Calculated results with some random noise added

Crystal	Space group	Case	Method	Remark	Result
3C-SiC	F-43m	migration of the Al_{Si}–V_{Si} pair, 1- charge state	approximate HSE06	The program warned of excitonic_instability at the lowest form or on the highest hop, so an electronic state may not be the lowest; At the highest saddle the closed shell isn't the lowest electronic state; If the spin changes on the way, to 2 unpaired electrons, the barrier in r2SCAN could be as low as 4.79 eV; If the spin changes on the way, to 2 unpaired electrons, the barrier in HSE06 could be as low as 5.42 eV	3D migration barrier 6.8 eV
monoclinic ZrO2	P21/c	C on O's site next to Nb on Zr's site	approximate HSE06	the host may rearrange around C_O–Nb_Zr(+5); C_O–Nb_Zr(+5) may not be converged; the host may rearrange around C_O(+4)	binding energy of the complex (positive = bound) for C_{O}⁴⁺ + Nb_{Zr}⁺ → (C_{O}-Nb_{Zr})⁵⁺ -0.94 eV
Ga2O3	C2/m	Pt migration by the interstitial mechanism, β-phase, charge +2	approximate r2SCAN	-	[0 1 0] migration barrier 1.72 eV
ferroelectric orthorhombic HfO2	-	complex of F incorporated on the O sublattice and La incorporated on the Hf sublattice	approximate HSE06	-	transition level ε(+/0) measured from the VBM 0.73 eV
monoclinic ordered Hf0.5Zr0.5O2	Pc	complex of Y incorporated on the Zr sublattice and an O monovacancy, alloy with ordered site occupancy	approximate HSE06	-	transition level ε(+/0) measured from the VBM 3.64 eV
Ga1 N1	-	complex of Cd incorporated on the Ga sublattice and Mn incorporated on the Ga sublattice	approximate HSE06	-	binding energy of the complex (positive = bound) for E_F at the CBM -0.52 eV
Si	-	complex of substitutional S and substitutional Zn	approximate HSE06	-	transition level ε(+/0) measured from the VBM 0.37 eV